Compound & Space group & System & Functional & Result \\
\hline
SrInCd2 & Pmmn & - & ML-r2SCAN & predicted electronic band gap 0.0 eV \\
SnZnTe2 & R3m & V(Sn) migration, ion charge: 2, path: the easiest & ML-r2SCAN+rVV10 on a learned potential's paths & Em 0.9 eV \\